# ML estimates for materials that may not exist (not simulated directly)

RbCuHgSe2 (Pm, no. 6) | ML-r²SCAN+rVV10 | bulk modulus: 22.4 GPa